Surrogate-model predictions

Within surrogate DFT-HSE06, the As_La–Mn_i center in hexagonal lanthanum oxide [P-3m1, no. 164] (remark: shallow levels aren't counted) is found to have a (6+/5+) CTL above the VBM of 1.03 eV.
The Sb_Mg–F_i center in MgO (magnesium oxide) was studied in estimated DFT-HSE06 (remark: shallow levels aren't counted), where its (2+/1+) CTL above the VBM equals 3.12 eV.
The Ba_Zr–Ca_Zr center in monoclinic zirconia was studied in surrogate DFT-HSE06 (remark: shallow levels aren't counted), where its (0/2-) CTL above the VBM equals 1.53 eV.
Within surrogate DFT-HSE06, the Ag_Si–C_i center in Si (silicon) (remark: shallow levels aren't counted) is found to have an acceptor ionization energy (0/1-) of 0.63 eV.
The Ni_Hf–Co_i center in o-hafnium oxide [Pca21, no. 29] was studied in ML-predicted DFT-HSE06 (remark: shallow levels aren't counted), where its (3-/4-) CTL above the VBM equals 5.57 eV.
The Li_Ga–Na_Ga center in GaN (gallium nitride) was studied in ML-predicted DFT-HSE06 (remark: shallow levels aren't counted), where its acceptor ionization energy (0/1-) equals 1.1 eV.
Al on Si's site next to Fe on Si's site in α-quartz SiO2 [P3221] was studied in ML-predicted DFT-HSE06 (remark: shallow levels aren't counted), where its (1+/0) CTL above the VBM equals 0.51 eV.
The Mg_Hf–Ta_Zr center in HfZrO4 (HZO) [Pc, no. 7] (an ordered alloy) was studied in surrogate DFT-HSE06 (remark: shallow levels aren't counted), where its (2-/3-) CTL above the VBM equals 5.4 eV.
W on In's site next to a vacancy of In in zinc-blende InP [F-43m] was studied in estimated DFT-HSE06 (remark: shallow levels aren't counted), where its (1+/0) CTL above the VBM equals 0.26 eV.
C on O's site next to interstitial F in α-Al2O3 [R-3c] was studied in surrogate DFT-HSE06 (remark: shallow levels aren't counted), where its (2+/1+) CTL above the VBM equals 2.55 eV.
The Nb_B–S_N center in hexagonal boron nitride was studied in surrogate DFT-HSE06 (remark: shallow levels aren't counted), where its (3+/2+) CTL above the VBM equals 0.89 eV.
Li on Al's site next to a vacancy of Al in wurtzite AlN [P63mc] was studied in surrogate DFT-HSE06 (remark: shallow levels aren't counted), where its (3-/4-) CTL above the VBM equals 3.18 eV.
Within ML-DFT-HSE06, the Sn_Si–N_i center in 3C-silicon carbide (remark: shallow levels aren't counted) is found to have an acceptor ionization energy (0/1-) of 1.7 eV.
Within estimated DFT-HSE06, the Ag_In–Ti_In center in InGaZnO4 (IGZO) [P2/m, no. 10] (an ordered alloy) (remark: shallow levels aren't counted) is found to have an acceptor ionization energy (0/1-) of 1.09 eV.
The S_Si–Sn_Ge center in zinc-blende SiGe (an ordered alloy) was studied in surrogate DFT-HSE06 (remark: shallow levels aren't counted), where its (2+/1+) CTL above the VBM equals 0.44 eV.
The S_O–Zr_Hf center in hafnon (hafnium silicate) was studied in surrogate DFT-HSE06 (remark: shallow levels aren't counted), where its acceptor ionization energy (0/1-) equals 5.89 eV.
Within ML-predicted DFT-HSE06, the W_Ga–Ga_i center in monoclinic gallium oxide (remark: shallow levels aren't counted) is found to have a (3+/1+) CTL above the VBM of 3.46 eV.
The Be_La–Y_La center in rhombohedral perovskite lanthanum aluminate was studied in ML-DFT-HSE06 (remark: shallow levels aren't counted), where its (1-/3-) CTL above the VBM equals 5.17 eV.
Within ML-estimated DFT-HSE06, S on N's site next to Sn on Si's site in β-Si3N4 [P63/m] (remark: shallow levels aren't counted) is found to have a (1-/3-) CTL above the VBM of 5.49 eV.